Ca-Ni-Ti compound CaNiTi2 in Cmcm
functional: ML-DFT (r2SCAN)
remark: without LO-TO splitting
maximum zone-center phonon frequency (no LO-TO splitting): 279 1/cm

cobalt lead chloride CoPbCl4 in Cmcm
functional: ML-r2SCAN+U
remark: without LO-TO splitting
maximum zone-center phonon frequency (no LO-TO splitting): 298 1/cm

RbSb(PO4)2 in P-3
functional: ML-r2SCAN+U
remark: without LO-TO splitting
maximum zone-center phonon frequency (no LO-TO splitting): 1235 1/cm

ZnZrF6 in Fm-3m
functional: ML-PBE0
remark: without LO-TO splitting
maximum zone-center phonon frequency (no LO-TO splitting): 657 1/cm